Estimates, from a fitted model

Columns: ML-estimated melting temperature [K]; ML-estimated energy of formation [eV/atom]; ML-estimated thermal conductivity [W/(m K)]; ML-estimated Young's modulus [GPa]
Cs2HgTeI8: 681 -0.74 0.282 15.0
RbI0.06Br0.94: 940 -2.01 1.97 16.2
SrPrBr5: 930 -2.35 0.53 34.1
LiTeSiSb: 939 -0.35 4.20 39.3
K3GdBr6: 949 -2.10 0.84 18.5
PtBr2: 677 -0.32 3.78 22.6
LiSe: 896 -1.04 1.60 40.3
DyH3: 1400 -0.63 6.5 133